Machine-learning estimates, not calculations

At the ML-predicted r²SCAN level, Co migration by the interstitial mechanism in SiC [P63mc] (4H, charge 0) shows a migration barrier of 1.44 eV.